Machine-learning estimates, not calculations

| formula | functional | remark | work of separation [J/m2] |
|---|---|---|---|
| P4/nmm SmSF(001) on Fm-3m BaTe(100) | ML-estimated r2SCAN+rVV10 | - | 0.35 |
| C11b TaNi<sub>2</sub>(112)/marcasite-type NiSb<sub>2</sub>(010) stack | ML-estimated r2SCAN+rVV10 | - | 2.95 |
| hexagonal close-packed Os(10-11)/sillenite-type Bi<sub>12</sub>SiO<sub>20</sub>(110) stack | ML-estimated r2SCAN+rVV10 | this method failed a lab check: work of separation | 2 |
| hexagonal PtSn(10-11)/monoclinic Nb<sub>2</sub>Se<sub>3</sub>(10-1) stack | ML-estimated r2SCAN+rVV10 | - | 1.12 |
| cubic HfW<sub>2</sub>(100)/sulvanite-type Cu<sub>3</sub>VSe<sub>4</sub>(100) stack | ML-estimated r2SCAN+rVV10 | this method failed a lab check: work of separation | 2.4 |
| Fm-3m TiN(100) on R-3m RbNdS2(0001) | ML-estimated r2SCAN+rVV10 | this method failed a lab check: work of separation | 0.24 |
| cubic AuZn(111)/cubic CdSe(110) stack | ML-estimated r2SCAN+rVV10 | this method failed a lab check: work of separation | 0.94 |
| cubic AuZn(110)/M'-type GdTaO<sub>4</sub>(010) stack | ML-estimated r2SCAN+rVV10 | this method failed a lab check: work of separation | 0.99 |